At the ML-r2SCAN meta-GGA level, a-Ni0.63Zr0.25W0.12 (remark: a learned potential made the glass; the modulus is about 15% above a fully relaxed glass's) shows a Young's modulus of 120 GPa.